Estimated by a model fitted to DFT

## Y2Ge2O7(001) (P4_32_12) grown on MgSb2O6(001) (P4_2/mnm)
ML-estimated r²SCAN+rVV10 results
work of separation: 2.01 J m⁻²

## Zr(0001)/MgO(001) interface
ML-estimated r²SCAN+rVV10 results
remark: this method failed a lab check: a work of adhesion's change between two substrates
work of separation: 1.31 J m⁻²

## Cs(100) (Im-3m) grown on Cr3C2(001) (Pnma)
ML-estimated r²SCAN+rVV10 results
work of separation: 0.72 J m⁻²

## Ta5Si3(211) (I4/mcm) grown on TiRe(110) (Pm-3m)
ML-estimated r²SCAN+rVV10 results
work of separation: 4.89 J m⁻²

## Fm-3m LiI(100) on Fm-3m NiO(100)
ML-estimated r²SCAN+rVV10 results
work of separation: 0.5 J m⁻²

## Al(110) (Fm-3m) grown on MoSe2(0001) (P6_3/mmc)
ML-estimated r²SCAN+rVV10 results
remark: this method failed a lab check: work of separation
work of separation: 0.53 J m⁻²

## Pb(001)/KMgF3(110) interface
ML-estimated r²SCAN+rVV10 results
remark: this method failed a lab check: a work of adhesion's change between two substrates
work of separation: 0.31 J m⁻²

## InN(10-10) (P6_3mc) grown on K2PtCl6(111) (Fm-3m)
ML-estimated r²SCAN+rVV10 results
work of separation: 0.77 J m⁻²

## Zr3Al3C5(0001) (P6_3/mmc) grown on YB2(11-20) (P6/mmm)
ML-estimated r²SCAN+rVV10 results
work of separation: 2.75 J m⁻²

## NbGa3(112) (I4/mmm) grown on WTe2(001) (Pmn2_1)
ML-estimated r²SCAN+rVV10 results
work of separation: 0.66 J m⁻²

## SiO2(101) (P4_12_12) grown on HfSe2(0001) (P-3m1)
ML-estimated r²SCAN+rVV10 results
work of separation: 1.15 J m⁻²

## P63/mmc PdTe(10-11) on I41/amd YSi2(001)
ML-estimated r²SCAN+rVV10 results
work of separation: 1.92 J m⁻²

## Mg(0001) (P6_3/mmc) grown on OsAl2(001) (I4/mmm)
ML-estimated r²SCAN+rVV10 results
remark: this method failed a lab check: work of separation
work of separation: 1.83 J m⁻²

## CaAg(111) (Cmcm) grown on Pd3Sn(100) (Pm-3m)
ML-estimated r²SCAN+rVV10 results
work of separation: 2.93 J m⁻²

## Sm2O2S(0001) (P-3m1) grown on SrGd2O4(001) (Pnma)
ML-estimated r²SCAN+rVV10 results
work of separation: 1.24 J m⁻²

## LaSe(100) (Fm-3m) grown on CdSiAs2(110) (I-42d)
ML-estimated r²SCAN+rVV10 results
remark: this method failed a lab check: work of separation
work of separation: 1.35 J m⁻²

## P21/m ZrTe3(10-1) on R-3m Bi(0001)
ML-estimated r²SCAN+rVV10 results
work of separation: 0.42 J m⁻²

## TiRu(110) (Pm-3m) grown on La2GeI2(0001) (R-3m)
ML-estimated r²SCAN+rVV10 results
remark: this method failed a lab check: work of separation
work of separation: 0.77 J m⁻²

## CaMg2Sb2(0001) (P-3m1) grown on MgI2(0001) (P-3m1)
ML-estimated r²SCAN+rVV10 results
work of separation: 0.19 J m⁻²

## P63/mmc Sr(0001) on Cmc21 BaZnF4(110)
ML-estimated r²SCAN+rVV10 results
remark: this method failed a lab check: work of separation
work of separation: 1.95 J m⁻²

## Zr(10-10) (P6_3/mmc) grown on SiO2(001) (P4_12_12)
ML-estimated r²SCAN+rVV10 results
remark: this method failed a lab check: work of separation
work of separation: 3.24 J m⁻²

## Ti2AlC(0001) (P6_3/mmc) grown on Ni3N(10-11) (P6_322)
ML-estimated r²SCAN+rVV10 results
work of separation: 4.73 J m⁻²

## InGaP2(001) (P-4m2) [zincblende (100)] grown on Cu3TaSe4(100) (P-43m)
ML-estimated r²SCAN+rVV10 results
work of separation: 0.87 J m⁻²

## Rb2ZnCl4(001) (Pnma) grown on BaCl2(100) (Pnma)
ML-estimated r²SCAN+rVV10 results
work of separation: 0.33 J m⁻²

## Mo(100) (Im-3m) grown on Co2FeGa(100) (Fm-3m)
ML-estimated r²SCAN+rVV10 results
work of separation: 5.09 J m⁻²

## YMg(110) (Pm-3m) grown on NaCl(100) (Fm-3m)
ML-estimated r²SCAN+rVV10 results
remark: this method failed a lab check: work of separation
work of separation: 0.26 J m⁻²

## ZnF2(100) (P4_2/mnm) grown on RuTe2(110) (Pa-3)
ML-estimated r²SCAN+rVV10 results
work of separation: 0.58 J m⁻²

## YSi2(10-11) (P6/mmm) grown on InTe(111) (Fm-3m)
ML-estimated r²SCAN+rVV10 results
work of separation: 0.9 J m⁻²

## Mg(10-10) (P6_3/mmc) grown on Pd(100) (Fm-3m)
ML-estimated r²SCAN+rVV10 results
work of separation: 3.98 J m⁻²

## Cr3C2(101) (Pnma) grown on V3B2(100) (P4/mbm)
ML-estimated r²SCAN+rVV10 results
work of separation: 5.35 J m⁻²

## Fe(110)/IrO2(101) interface
ML-estimated r²SCAN+rVV10 results
remark: this method has passed no lab check, and failed one on pairs that react
work of separation: 4.08 J m⁻²

## NdHg(100) (Pm-3m) grown on ScSb(100) (Fm-3m)
ML-estimated r²SCAN+rVV10 results
work of separation: 1.52 J m⁻²